Approximate values: calculated results with some random noise added.

Q: What is the approximate r2SCAN migration barrier (in all three dimensions) for Ta migration by the interstitial mechanism in SiGe (F-43m, ordered zinc-blende, charge 0, unpaired electrons: 1) (remark: If the spin changes on the way, to 3 unpaired electrons, the barrier in r2SCAN could be as low as 2.05 eV; If the spin changes on the way, to 3 unpaired electrons, the barrier in HSE06 could be as low as 2.01 eV)? A: about 1.92 eV.
For the migration barrier (within the (0 0 1) plane) for V(As)-mediated Se(As) diffusion in ordered zinc-blende In0.5Ga0.5As (doubly positive) (remark: The guest and the vacancy have formal charges of one sign, so they may repel, and be kept together only by the definition), the approximate HSE06 value is 2.12 eV.
For B(i) diffusion in bulk 2H-molybdenum(IV) sulfide (singly positive), we find the approximate r2SCAN migration barrier (within the (0 0 1) plane) to be about 0.5 eV.
We report the approximate HSE06 migration barrier (along [0 0 1]) for C(i) diffusion in zircon-type hafnium orthosilicate (net charge +4) as 2.5 eV.
For Ge(i) diffusion in bixbyite yttrium(III) oxide (net charge 0), the migration barrier (in all three dimensions) at the approximate HSE06 level of theory is about 0.73 eV.
If approximate r2SCAN is used for Ga(i) diffusion in zinc-blende aluminum arsenide (singly positive), the resulting migration barrier (in all three dimensions) is 1.4 eV.
The migration barrier (in all three dimensions) for Al migration by the vacancy mechanism in GaP (F-43m, zinc-blende, on Ga's site, paired with a vacancy of Ga, charge -3), according to approximate r2SCAN, is 2.29 eV.
